formula	space group	system	method	remark	result
KPt$_{6}$TlB$_{2}$	P6/mmm	-	ML-r2SCAN	-	bulk modulus 149 GPa
AgMg(110) bonded to KBr(001) (rock salt structure)	-	-	ML-r2SCAN+rVV10	this method failed a lab check	work of separation 0.30 J/m²
InGaAs (18.75% In)/Sn heterojunction, (001) orientation, at the in-plane lattice constant of AlAs$_{0.875}$P$_{0.125}$	-	-	ML-HSE06 + SOC	this method failed a lab check	electron barrier from the first layer into the second 0.13 eV
VAsO$_{4}$·H$_{2}$O	C2/c	-	ML-r2SCAN+U and HSE06	-	static dielectric constant 8.0
Bi3PS3	R3m	(0001) surface	ML-r2SCAN+rVV10	-	surface energy 0.17 J/m2
BaZnGaF7	P21/c	Se on F's site	ML-HSE06	further charges may be stable	transition level above valence band (0/-1) 3.97 eV
SrGaTe(BTe$_{3}$)	Pccn	-	ML-r2SCAN	-	static dielectric constant 12.0
Sr$_{3}$CaZn$_{2}$Cu$_{6}$Sb$_{8}$	P1	-	ML-r2SCAN	-	phonon-limited resistivity at 300 K 41.2 μΩ cm
Mn$_{2}$Ti$_{3}$O$_{2}$N$_{4}$	R$\bar{3}$m	-	ML-r2SCAN	-	shear modulus 87 GPa
LiTlBiCl$_{5}$	C2/c	-	ML-r2SCAN+rVV10	-	formation energy -1.42 eV/atom
TlHCO2	Pnna	interstitial N, in the growth that favours it most	ML-r2SCAN with HSE06 band edges	further charges may be stable	formation energy with Fermi level in mid gap 3.07 eV
Al$_{29.9}$Si$_{6.5}$Hf$_{1.9}$O$_{61.7}$ glass	-	-	ML-r2SCAN+rVV10	a learned potential made the glass	formation energy -3.20 eV/atom
Dy$_{3}$Ga$_{5}$O$_{12}$	Ia$\bar{3}$d	-	ML-r2SCAN+D4	-	shear modulus 91 GPa
ScBSO$_{6}$	P$\bar{3}$1c	-	ML-r2SCAN	without LO-TO splitting	highest zone-center phonon frequency 1122 cm-1
Sb(0001) bonded to LaOCl(001) (matlockite structure)	-	-	ML-r2SCAN+rVV10 with HSE06 band edges	-	electron barrier 2.00 eV
Rh(111) bonded to Ta$_{3}$N$_{5}$(011) (pseudobrookite structure)	-	-	ML-r2SCAN+rVV10 with HSE06 band edges	-	electron barrier 0.47 eV